LiPrTi2O6 (Pmc21), (100) slab, from the bulk band edges
functional: ML-HSE06
remark: 4f levels left out
ionization energy: 7.49 eV

TlCuH6O2 (P3)
functional: ML-r²SCAN+U+rVV10
shear modulus: 6.7 GPa